ML-r²SCAN gives AgAu(SeO4)2 (P21/c) an n-type DOS effective mass of 4.8 m_0. ML-r2SCAN, against HSE06's band edges predicts that interstitial F in FeGeSi30 (P1) has a deepest defect level measured from the nearest band edge of 0.409 eV. ML-r²SCAN gives monoclinic Y4SiS3 (#13) a net magnetization of 0.000 μ_B/atom. ML-r²SCAN predicts that orthorhombic phosphorus pentoxide (P2O5) (#59) (at T = 300 K) has a thermal diffusivity of the lattice of 4.6 mm²/s.